# Approximate values from a learned model for known or invented materials

Calculations on the Al$_\text{C}$ defect in cubic Be$_{2}$C (beryllium carbide) (space group Fm$\bar{3}$m, cubic) with ML-r2SCAN with HSE06 band edges (remark: further charges may be stable) yield an E(−/0) - E$_{VBM}$ of 1.38 eV.
Calculations on the P$_\text{S}$ defect in tetragonal Au$_{2}$S (gold(I) sulfide) (space group P4$_{3}$2$_{1}$2, tetragonal) with ML-r2SCAN with HSE06 band edges (remark: further charges may be stable) yield an E(−/0) - E$_{VBM}$ of 0.47 eV.
With ML-r2SCAN with HSE06 band edges, we obtain for Si on B's site in BF3 (space group Cmcm) (remark: further charges may be stable) an E(−/0) - E$_{VBM}$ of 7.55 eV.
With ML-HSE06 hybrid DFT, we obtain for the N$_\text{S}$ defect in monoclinic TiS$_{3}$ (titanium trisulfide) (space group P2$_{1}$/m, monoclinic) (remark: further charges may be stable) an E(−/0) - E$_{VBM}$ of 0.53 eV.
With ML-r2SCAN with HSE06 band edges, we obtain for the In$_\text{Ge}$ defect in BaSi2-type barium digermanide (remark: further charges may be stable) an E(−/0) - E$_{VBM}$ of 0.37 eV.
With ML-HSE06 hybrid DFT, we obtain for the V$_\text{S}$ defect in orthorhombic Cu$_{2}$NbBS$_{4}$ (space group Fdd2, orthorhombic) (remark: further charges may be stable) an E(−/0) - E$_{VBM}$ of 1.16 eV.
Calculations on the La$_\text{Sr}$ defect in hexagonal SrAgP (space group P6$_{3}$/mmc, hexagonal) with ML-r2SCAN with HSE06 band edges (remark: further charges may be stable) yield an E(−/0) - E$_{VBM}$ of 0.86 eV.
Calculations on the Al$_\text{Si}$ defect in orthorhombic Cu$_{2}$CdSiTe$_{2}$Se$_{2}$ (space group Fmm2, orthorhombic) with ML-HSE06 hybrid DFT (remark: further charges may be stable) yield an E(−/0) - E$_{VBM}$ of 0.04 eV.
With ML-r2SCAN+rVV10 with HSE06 band edges, we obtain for the Sn$_\text{As}$ defect in hexagonal LiBaAs (space group P$\bar{6}$m2, hexagonal) (remark: further charges may be stable) an E(−/0) - E$_{VBM}$ of 0.62 eV.
Calculations on the N$_\text{Se}$ defect in trigonal TlPt$_{2}$Se$_{3}$ (space group P$\bar{3}$m1, trigonal) with ML-r2SCAN with HSE06 band edges (remark: further charges may be stable) yield an E(−/0) - E$_{VBM}$ of 0.62 eV.
Calculations on N on O's site in BaCO3 (space group Pnma) with ML-DD-RSH-CAM (remark: further charges may be stable) yield an E(−/0) - E$_{VBM}$ of 5.22 eV.
Calculations on Mg vacancy in MgHgTe2 (space group I-42d) with ML-DD-RSH-CAM (remark: further charges may be stable) yield an E(−/0) - E$_{VBM}$ of 0.72 eV.
Calculations on Zn on Ga's site in GaP (space group F-43m) with ML-DD-RSH-CAM (remark: further charges may be stable) yield an E(−/0) - E$_{VBM}$ of 0.05 eV.
With ML-r2SCAN+rVV10 with HSE06 band edges, we obtain for Mg on S's site in CsKS (space group Pnma) (remark: further charges may be stable) an E(−/0) - E$_{VBM}$ of 3.09 eV.
Calculations on the Gd$_\text{Na}$ defect in monoclinic Na$_{2}$S$_{2}$O$_{3}$ (sodium thiosulfate) (space group P2$_{1}$/c, monoclinic) with ML-HSE06 hybrid DFT (remark: further charges may be stable; 4f levels left out) yield an E(−/0) - E$_{VBM}$ of 4.27 eV.
Calculations on Li on Sr's site in Sr3AlP3 (space group Cmce) with ML-DD-RSH-CAM (remark: further charges may be stable) yield an E(−/0) - E$_{VBM}$ of 0.38 eV.
Calculations on the V$_\text{O}$ defect in monoclinic La$_{2}$TiMn$_{2}$GeO$_{10}$ (space group P2$_{1}$, monoclinic) with ML-r2SCAN with HSE06 band edges (remark: further charges may be stable) yield an E(−/0) - E$_{VBM}$ of 2.46 eV.
With ML-r2SCAN with HSE06 band edges, we obtain for the V$_\text{Cd}$ defect in tetragonal Ag$_{2}$CdGeSe$_{4}$ (space group I$\bar{4}$2m, tetragonal) (remark: further charges may be stable) an E(−/0) - E$_{VBM}$ of 0.14 eV.
With ML-r2SCAN with HSE06 band edges, we obtain for Hg on Al's site in NaCaHgAlS4 (space group Pc) (remark: further charges may be stable) an E(−/0) - E$_{VBM}$ of 1.05 eV.
Calculations on the Al$_\text{O}$ defect in tetragonal calcium tungstate with ML-r2SCAN with HSE06 band edges (remark: further charges may be stable) yield an E(−/0) - E$_{VBM}$ of 4.33 eV.
With ML-DD-RSH-CAM, we obtain for the K$_\text{Ba}$ defect in orthorhombic BaHgB$_{6}$F$_{16}$ (space group Fdd2, orthorhombic) (remark: further charges may be stable) an E(−/0) - E$_{VBM}$ of 3.05 eV.
Calculations on the Se$_\text{P}$ defect in monoclinic Sr(SeCP)$_{2}$ (space group C2/c, monoclinic) with ML-r2SCAN with HSE06 band edges (remark: further charges may be stable) yield an E(−/0) - E$_{VBM}$ of 1.72 eV.
With ML-HSE06 hybrid DFT, we obtain for the Ta$_\text{i}$ defect in monoclinic AlTaO$_{4}$ (aluminum tantalate) (space group P2/c, monoclinic) (remark: further charges may be stable) an E(−/0) - E$_{VBM}$ of 4.70 eV.
Calculations on the S$_\text{P}$ defect in hexagonal ordered Sr$_{0.5}$Ca$_{0.5}$P (space group P$\bar{6}$2m, hexagonal) with ML-r2SCAN+rVV10 with HSE06 band edges (remark: further charges may be stable) yield an E(−/0) - E$_{VBM}$ of 0.32 eV.
With ML-r2SCAN with HSE06 band edges, we obtain for the N$_\text{O}$ defect in monoclinic NaZnPO$_{4}$ (sodium zinc phosphate) (space group P2$_{1}$/c, monoclinic) (remark: further charges may be stable) an E(−/0) - E$_{VBM}$ of 3.05 eV.
Calculations on the Li$_\text{Mg}$ defect in tetragonal ordered Mg$_{0.25}$Cd$_{0.5}$Zn$_{0.25}$Te (space group I$\bar{4}$, tetragonal) with ML-r2SCAN+rVV10 with HSE06 band edges (remark: further charges may be stable) yield an E(−/0) - E$_{VBM}$ of 0.11 eV.
With ML-HSE06 hybrid DFT, we obtain for the B$_\text{Ge}$ defect in rhombohedral BaGeF$_{6}$ (barium hexafluorogermanate) (space group R$\bar{3}$m, rhombohedral) (remark: further charges may be stable) an E(−/0) - E$_{VBM}$ of 2.18 eV.
With ML-HSE06 hybrid DFT, we obtain for the V$_\text{N}$ defect in tetragonal MgIn$_{2}$SiN$_{4}$ (space group I$\bar{4}$2m, tetragonal) (remark: further charges may be stable) an E(−/0) - E$_{VBM}$ of 2.78 eV.
Calculations on Be vacancy in Ag2BeGeTe4 (space group I-4) with ML-HSE06 hybrid DFT (remark: further charges may be stable) yield an E(−/0) - E$_{VBM}$ of 0.13 eV.
Calculations on the Gd$_\text{i}$ defect in tetragonal Na$_{2}$Gd$_{3}$Ti$_{3}$AgO$_{12}$ (space group P$\bar{4}$2$_{1}$m, tetragonal) with ML-HSE06 hybrid DFT (remark: further charges may be stable) yield an E(−/0) - E$_{VBM}$ of 3.27 eV.
With ML-HSE06 hybrid DFT, we obtain for the N$_\text{O}$ defect in calcium ferrite-type strontium indate (remark: further charges may be stable) an E(−/0) - E$_{VBM}$ of 1.87 eV.
With ML-HSE06 hybrid DFT, we obtain for the Mg$_\text{Tb}$ defect in tetragonal TbPO$_{4}$ (terbium phosphate) (space group I4$_{1}$/amd, tetragonal) (remark: further charges may be stable; 4f levels left out) an E(−/0) - E$_{VBM}$ of 0.59 eV.